Estimated by a model fitted to DFT

Q: What does estimated HSE06 give for Li in place of one Hf atom paired with a vacancy on the O site in monoclinic HfO2?
A: The binding energy (positive if they attract) (Li_Hf(-1) + v_O(+2) → Li_Hf–v_O(+1)) is 1.75 eV.

Q: What does estimated HSE06 give for silicon substituting for carbon next to a vacancy on the silicon site in 4H-SiC (P63mc)?
A: The binding energy of the +3 complex is 3.55 eV.

Task: estimate the estimated HSE06 result for the K_Si-Pd_Si pair in diamond cubic Si (Fd-3m).
Answer: binding energy for all-neutral constituents 1.98 eV

Q: What does ML-predicted HSE06 give for In on the Ga site next to a Te atom occupying a N site in wurtzite GaN?
A: The binding energy (positive if they attract) (between neutral defects) is -0.1 eV.